Machine-learning estimates, not calculations

orthorhombic NbB(001) on CsCl-type PrCd(110) was studied in ML-r2SCAN+rVV10, where its separation work equals 2.79 J/m2.
rhombohedral Bi₂Se₃(0001) on orthorhombic SrV₂O₆(100) was studied in ML-r2SCAN+rVV10, where its separation work equals 0.17 J/m2.
Within ML-r2SCAN+rVV10, tetragonal Hf₃Ge₂(100) on tetragonal ZnGa₂S₄(100) (remark: this method failed a lab check: work of separation) is found to have a separation work of 2.47 J/m2.
Within ML-r2SCAN+rVV10, tetragonal MnIr(101) on hexagonal Ho(101̄0) is found to have a separation work of 3.44 J/m2.
P42/mnm IrO2(101) on Pmmn Cu3Sn(021) was studied in ML-r2SCAN+rVV10, where its separation work equals 1.85 J/m2.
A15 Cr₃Si(100) on tetragonal YSi₂(001) was studied in ML-r2SCAN+rVV10, where its separation work equals 3.44 J/m2.
the anti-anatase-structured Mo₂N(001)/La(111) interface was studied in ML-r2SCAN+rVV10 (remark: this method has passed no lab check, and failed one on pairs that react), where its ideal work of separation (W_sep) equals 2.75 J/m2.
Within ML-r2SCAN+rVV10, cubic Ca(110) on tetragonal SrHCl(001) (remark: this method failed a lab check: work of separation) is found to have a separation work of 0.25 J/m2.
Pmmn Cu3Al(100) on I4/mmm Mn2Au(001) was studied in ML-r2SCAN+rVV10, where its separation work equals 2.68 J/m2.
Within ML-r2SCAN+rVV10, Pm-3m YAg(111) on Pmmn Cu3Al(100) is found to have a separation work of 2.56 J/m2.
Within ML-r2SCAN+rVV10, monoclinic Pt₃Si(111̄) on β-Mo₂N(101) is found to have a separation work of 4.92 J/m2.
Within ML-r2SCAN+rVV10, cubic ZrC(100) on monoclinic TiS₃(101̄) (remark: this method failed a lab check: work of separation) is found to have a separation work of 1.17 J/m2.
L12 ScRh₃(100) on α-Po(100) was studied in ML-r2SCAN+rVV10, where its separation work equals 2.3 J/m2.
rhombohedral MgAl₂Se₄(0001) on rhombohedral YOF(0001) was studied in ML-r2SCAN+rVV10, where its separation work equals 0.35 J/m2.
δ-Ni₂Si(100) on rhombohedral Ni₃C(112̄3) was studied in ML-r2SCAN+rVV10, where its separation work equals 3.9 J/m2.
Within ML-r2SCAN+rVV10, Pnma SrCO3(001) on P-3m1 CaMg2N2(0001) is found to have a separation work of 0.8 J/m2.
P63/mmc MnSb(10-10) on P-6m2 NbN(10-10) was studied in ML-r2SCAN+rVV10, where its separation work equals 1.48 J/m2.
Within ML-r2SCAN+rVV10, cubic Ta₃Al₂C(100) on tetragonal CaMoO₄(001) (remark: this method failed a lab check: work of separation) is found to have a separation work of 1.67 J/m2.
the anti-rutile-structured Ti₂N(110)/K(110) interface was studied in ML-r2SCAN+rVV10 (remark: this method has passed no lab check, and failed one on pairs that react), where its ideal work of separation (W_sep) equals 1.01 J/m2.
cubic ThN(110) on hexagonal ZnO(112̄0) was studied in ML-r2SCAN+rVV10 (remark: this method failed a lab check: work of separation), where its separation work equals 2.72 J/m2.
Within ML-r2SCAN+rVV10, MoSi2-type OsAl₂(110) on tetragonal GeO₂(100) is found to have a separation work of 1.74 J/m2.
cubic ScPt₃(100) on tetragonal BaSrTi₂O₆(110) [perovskite (100)] was studied in ML-r2SCAN+rVV10 (remark: this method failed a lab check: work of separation), where its separation work equals 2.66 J/m2.
orthorhombic Cu₂GeTe₃(010) on orthorhombic YSi(111) was studied in ML-r2SCAN+rVV10, where its separation work equals 1.31 J/m2.
Within ML-r2SCAN+rVV10, hexagonal Co(0001) on trigonal SrMg₂Sb₂(101̄1) (remark: this method failed a lab check: work of separation) is found to have a separation work of 1.48 J/m2.
D022 NbGa₃(112) on tetragonal TaP(001) was studied in ML-r2SCAN+rVV10, where its separation work equals 4.41 J/m2.
tetragonal Mo₃B₂(100) on orthorhombic Ag₃Sn(001) was studied in ML-r2SCAN+rVV10, where its separation work equals 2.75 J/m2.
the BN(0001) (layered boron nitride type)/Ce(001) interface was studied in ML-r2SCAN+rVV10 (remark: this method failed its lab check), where its ideal work of separation (W_sep) equals 0.29 J/m2.
cubic ZrIr₃(111) on α-SeO₂(100) was studied in ML-r2SCAN+rVV10 (remark: this method failed a lab check: work of separation), where its separation work equals 1.79 J/m2.
monoclinic HfS₃(001) on hexagonal Na₃As(101̄0) was studied in ML-r2SCAN+rVV10, where its separation work equals 0.38 J/m2.
Within ML-r2SCAN+rVV10, cubic TiC(100) on fluorite-type PtIn₂(110) is found to have a separation work of 1.72 J/m2.
fluorite-type DyH₂(111) on tetragonal Ti₂N(110) was studied in ML-r2SCAN+rVV10, where its separation work equals 2.36 J/m2.
Within ML-r2SCAN+rVV10, orthorhombic Ni₂Ge(100) on hexagonal Cd(101̄1) is found to have a separation work of 2.05 J/m2.